tetragonal AuNi3P4Pr2 (space group #115) was studied in ML-r2SCAN (remark: 4f moments left out), where its spin polarisation of current equals 15 %.